* Pb on CdS(10-10): ML-r2SCAN meta-GGA interfacial energy 0.30 J/m^2
* Pd3P on CdTe(001): ML-r2SCAN meta-GGA interfacial energy 0.63 J/m^2
* V3B2 on c-BN(110): ML-r2SCAN meta-GGA interfacial energy 4.16 J/m^2
* ScRh/ZnS(001) metal-semiconductor junction: ML-r2SCAN meta-GGA interfacial energy 0.00 J/m^2
* ZrGa2/Cd2SeTe(110) metal-semiconductor junction: ML-r2SCAN meta-GGA interfacial energy 0.70 J/m^2
* Mg5Ga2/AlP(110) metal-semiconductor junction: ML-r2SCAN meta-GGA interfacial energy 0.53 J/m^2
* Ni/AlP(110) metal-semiconductor junction: ML-r2SCAN meta-GGA interfacial energy 0.49 J/m^2
* PtTe2 on CdS(10-10): ML-r2SCAN meta-GGA interfacial energy 0.60 J/m^2
* HfPd3/CdSe(0001) metal-semiconductor junction: ML-r2SCAN meta-GGA interfacial energy 0.97 J/m^2
* Ni/InAlAs2(001) metal-semiconductor junction: ML-r2SCAN meta-GGA interfacial energy 0.78 J/m^2
* Pd2B on InGaP2(110): ML-r2SCAN meta-GGA interfacial energy 0.41 J/m^2
* MgB2/CdSe(000-1) metal-semiconductor junction: ML-r2SCAN meta-GGA interfacial energy -0.02 J/m^2